Estimates, from a fitted model

compound | ML-estimated shear wave velocity [mm/μs]
tungsten tetrachloride (WCl4): 1.54
Co2PtSb2V: 2.31
OSi1.6154Hf0.3546: 3.56
Cr2Pb3I6Cl6: 1.32
Nb4O14TaY: 3.29
LuCo0.07PPd0.93: 2.42
Mg2Si0.44Sn0.4125Ge0.1375Bi0.01 (Fm-3m): 3.67
Co2InNTi2: 3.41
Ni3In2S0.5Te1.5: 1.98
Cu2.82Ag0.18SbSe4: 1.96
BiHfLa (F-43m): 1.72
Zr0.89Hf0.11: 2.31
Fe3GeO16Zn11: 2.86
FeNd6Sb2: 1.96
Ca2.99Mg0.01Tl1.98Al0.02Ge3O12: 2.89
K2Sb2SrZn: 2.02
InSnTe3: 1.46
SiC1.017B0.0112Zn0.0037 (P63mc): 7.6
AsCoN: 4.21
AgCrMgP3: 3.12
Zr0.74Ti0.26: 2.42
LaAs0.94P0.06O4: 3.03
Cu0.71Ag0.29InTe2: 1.74
O3ReSr: 3.19